These calculated values have been blurred a little, so none is exact

Q: What does approximate HSE06 give for F at a site normally held by O and the Al_Hf substitutional defect on neighbouring sites in monoclinic HfO2 (P21/c)?
A: The ε(+1/0) referenced to the valence band edge is 0.03 eV.

Task: estimate the approximate HSE06 result for C on Ga's site next to P on N's site in wurtzite GaN (remark: C_Ga–P_N(+1) can rearrange into a lower defect; C_Ga–P_N can rearrange into a lower defect; at or just beyond a band edge in HSE06).
Answer: +1/0 ionization level above the VBM 3.1 eV

Q: What does approximate HSE06 give for a complex of Hf replacing an Al atom and a H_i interstitial in alpha-Al2O3 (R-3c)?
A: The ε(0/-1) above the valence band maximum is 7.61 eV.

Task: estimate the approximate HSE06 result for the C_N-V_Al pair in wurtzite AlN (remark: C_N–v_Al(+4) can rearrange into a lower defect; C_N–v_Al(+4) may not be converged; C_N–v_Al(+3) can rearrange into a lower defect; C_N–v_Al(+3) may not be converged; C_N–v_Al can rearrange into a lower defect).
Answer: +4/+3 level, VBM-referenced 0.92 eV